Estimated by a model fitted to DFT

Calculations on R-3m As(0001) on P4/mmm NbRu(101) with ML-predicted r2SCAN+rVV10 yield a work of separation of 2.2 J/m².